Neural-network predictions for possibly hypothetical materials (not calculations)

| Crystal | Symmetry | System | Functional | Remark | Result |
|---|---|---|---|---|---|
| Imma Zn2SnO4(010) [spinel (110)] on F-43m AlSb(110) | - | - | ML-r²SCAN+rVV10 with HSE06 band edges | - | valence offset (film less substrate) -2.39 eV |
| largely disordered LuNb on an a-HfO2 substrate | - | - | ML-r2SCAN meta-GGA | a learned potential made the glass | unrelaxed work of separation 4.28 J/m² |
| Y2Pd2Ge3 | Cmcm | (130) surface | ML-RPBE | - | adsorption energy of S by RPBE -1.78 eV |
| CdS1−xTex (x = 0.3125)/In0.625Al0.375As0.75Sb0.25 heterostructure grown on In0.875Al0.125P(001) | - | - | ML-HSE06 + spin-orbit coupling | this method failed a lab check | electron barrier from the first layer into the second 0.37 eV |
| BiHf on an a-HfO2 substrate | - | - | ML-r2SCAN meta-GGA | a learned potential made the glass; this method failed a lab check | effective work function 3.56 eV |
| Ti0.57Ba0.43Ox glass | - | - | ML-r²SCAN+rVV10 | a learned potential made the glass | Young's modulus 64 GPa |
| Mg2Er contact on α-Ga2O3(0001) | - | - | ML-r²SCAN with HSE06 band edges | this method failed a lab check; 4f levels left out | electron barrier -0.14 eV |
| a-SnO2 in contact with MoSe2 monolayer | - | - | ML-r²SCAN with hybrid band edges | a learned potential made the glass; this method failed a lab check | electron barrier -1.82 eV |
| Ca2MgFe6Sn3Rh7 | P1, triclinic | - | ML-r2SCAN meta-GGA | - | bulk modulus 126 GPa |
| Si0.71Zr0.24Ga0.05Ox glass | - | - | ML-r2SCAN meta-GGA | a learned potential made the glass | static dielectric constant 6.30 |
| Rb2USnSe4 | P2/m, monoclinic | - | ML-HSE06 hybrid DFT | - | predicted band gap 1.72 eV |
| FeCu10Si3Rh3O17 | P63/mmc, hexagonal | - | ML-r²SCAN, quasi-harmonic to first order | - | mean linear thermal expansion at 300 K by r2SCAN 4.5 10⁻⁶/K |
| CuSc5S8 | F-43m, cubic | (100) surface plane | ML-r2SCAN meta-GGA | - | surface energy 0.58 J/m² |
| GeTeS4 | P-3m1, trigonal | - | ML-r²SCAN+rVV10 | - | bulk modulus 36.5 GPa |
| Al0.0625Ga0.9375As0.4375Sb0.5625/InxAl1−xP (x = 0.75) heterostructure grown on InP(110) | - | - | ML-HSE06 + spin-orbit coupling | this method failed a lab check | electron barrier from the first layer into the second -0.05 eV |
| As0.36S0.36Ga0.19Se0.09 glass | - | - | an ML model of a learned potential | - | density 3.81 g/cm³ |
| Mg2SnP4 | Pnma | neutral Mg vacancy, Mg-rich | ML-r2SCAN meta-GGA | - | defect formation energy 3.42 eV |
| Ni3FeSi4 | Pm, monoclinic | (010) surface plane | ML-RPBE | - | adsorption energy of H by RPBE -0.43 eV |
| CsCuFe2Se4 | P2 | - | ML-r2SCAN meta-GGA | - | mean electron mass 5.3 electron masses |
| NaCd2Zn2As3 | R-3m | temperature: 300 | ML-r2SCAN meta-GGA | - | mean lattice thermal conductivity with one isotope of each element at 300 K by the Boltzmann equation in r2SCAN 1.21 W/(m K) |
| NiPd2P3 | P63/mmc | (10-10) surface | ML-RPBE | - | adsorption energy of OH by RPBE -0.14 eV |
| Zn0.85Si0.09Hf0.06Ox glass | - | - | ML-r²SCAN+rVV10 | a learned potential made the glass | Young's modulus 92 GPa |
| YbNi4In | F-43m | - | ML-r2SCAN meta-GGA | without LO-TO splitting | top optical phonon 286 cm⁻¹ |
| ZrO2 | P21/c, monoclinic | Al dopant on a Zr site (AlZr), growth conditions giving the lowest defect formation energy | ML-r²SCAN with HSE06 band edges | further charges may be stable | formation energy with Fermi level in mid gap 1.30 eV |
| Th10Hf5TiO32 | P2 | (010) surface | ML-r2SCAN meta-GGA | - | surface energy 1.31 J/m² |
| TbAl2MoO6 | R3c | - | ML-HSE06 hybrid DFT | - | electronic permittivity 4.14 |
| BaGd2PtO5 | P4/mbm | - | ML-HSE06 hybrid DFT | - | electronic permittivity 4.86 |
| Si2TcO6 | P321, trigonal | - | ML-r²SCAN+U | - | predicted band gap 2.00 eV |
| C12H10Br2N4Mg | C2/c, monoclinic | - | ML-HSE06 hybrid DFT | - | predicted band gap 3.59 eV |
| In0.62Si0.19Ge0.19Ox glass | - | - | ML-r²SCAN+rVV10 | a learned potential made the glass | Young's modulus 92 GPa |
| Sr3PdAu2 | I4/mmm | - | ML-r2SCAN meta-GGA | - | plasma frequency 4.91 eV |
| NiP2O6 | Pnma, orthorhombic | - | ML-r²SCAN+U | without LO-TO splitting | top optical phonon 1312 cm⁻¹ |